At the ML-r²SCAN level, CaAs5 in P2_1/m shows a plasma energy ħω_p of 2.4 eV.

According to ML-r²SCAN, SrCaMgIn in F-43m has a plasma energy ħω_p of 4.4 eV.

According to ML-r²SCAN, TiAg2Al5 in P4/nmm has a plasma energy ħω_p of 4.3 eV.

According to ML-r²SCAN, Y2Er4Al9Ni12Pd3 in P-3m1 has a plasma energy ħω_p of 3.6 eV.

According to ML-r2SCAN+rVV10, Bi3Sc3ThRb2Sb4 in R3m has a plasma energy ħω_p of 2.5 eV.

According to ML-r²SCAN, Ni6Ge3Sb in Pmc21 has a plasma energy ħω_p of 3.6 eV.

According to ML-r²SCAN, Al4AuBa in Cmcm has a plasma energy ħω_p of 4.4 eV.

At the ML-r²SCAN level, RhPd4Cu10Ca6 in Ama2 shows a plasma energy ħω_p of 3.4 eV.

According to ML-r²SCAN, CuAlRhPd in F-43m has a plasma energy ħω_p of 5.3 eV.

According to ML-r²SCAN, Al2AgIr2CrGa2 in P-4m2 has a plasma energy ħω_p of 3.9 eV.

At the ML-r²SCAN level, IrCuAl2 in Cmme shows a plasma energy ħω_p of 1.8 eV.

At the ML-r²SCAN level, NiVZr4As2 in Pm shows a plasma energy ħω_p of 2.2 eV.

At the ML-r²SCAN level, CuAu5Sc6 in Cmmm shows a plasma energy ħω_p of 4.7 eV.

At the ML-r²SCAN level, AuPdTaTi in P4mm shows a plasma energy ħω_p of 4.1 eV.

According to ML-r²SCAN, PdNi4Ge5 in P6_3 has a plasma energy ħω_p of 4.3 eV.

At the ML-r²SCAN level, Al3Cu2La in P6/mmm shows a plasma energy ħω_p of 4.6 eV.